Surrogate-model predictions

| formula | space group | system | theory | remark | result |
|---|---|---|---|---|---|
| sapphire (Al2O3) | - | empty Al lattice site and a single Cu interstitial on neighbouring sites | ML-predicted HSE06 | shallow levels aren't counted | energy of the -1/-2 transition above the valence band top 4.08 eV |
| GaN | P63mc | interstitial Ti diffusion, wurtzite, charge +1 | ML-estimated HSE06 | - | migration barrier 1.91 eV |
| TiO2 | P42/mnm | Mo in interstitial configuration in charge state +6, rutile | estimated HSE06 | - | kinetic barrier to long-range diffusion 1.29 eV |
| 4H-SiC | P63mc | Mg_Si-N_i pair | ML-estimated HSE06 | - | binding energy (positive if they attract) (Fermi level at the conduction band's bottom) -0.56 eV |
| monoclinic HfO2 | - | Re_Hf substitutional defect next to the Sc-on-Hf substitution | ML-estimated HSE06 | - | charge-conserving binding energy for Re_Hf(+3) + Sc_Hf(-1) → Re_Hf–Sc_Hf(+2) 0.76 eV |
| w-AlN | - | P_N-N_i pair | estimated HSE06 | - | reaction energy gain for P_N(0) + N_i(+1) → P_N–N_i(+1) 0.91 eV |
| tetragonal SrTiO3 | - | Zr on Sr's site next to a vacancy of Sr | ML-HSE06 | - | fixed-charge binding energy for Zr_Sr(+1) + v_Sr(-2) → Zr_Sr–v_Sr(-1) 0.09 eV |
| 2H-WSe2 | - | one Cl atom in place of a host Se atom as a nearest neighbour of Ni at an interstitial site | ML-predicted HSE06 | - | binding energy for E_F pinned at the conduction band's bottom 0.14 eV |
| rock-salt MgO | - | C on Mg's site next to interstitial Cl | ML-HSE06 | shallow levels aren't counted | ε(+2/+1) referenced to the valence band edge 2.72 eV |
| zinc-blende GaSb | - | interstitially diffusing B carrying total charge -1 | ML-r2SCAN | - | rate-limiting migration barrier 0.71 eV |
| cubic GaAs | - | substitutional carbon on the gallium sublattice next to a Mg_Ga substitution | ML-HSE06 | - | binding energy (positive if they attract) (between neutral defects) 1.79 eV |
| α-quartz SiO2 | - | nearest-neighbor pair of a Li atom occupying a Si site and Be substituting for Si | ML-predicted HSE06 | - | binding energy (attraction positive) for Be_Si(0) + Li_Si(+1) → Be_Si–Li_Si(+1) 2.83 eV |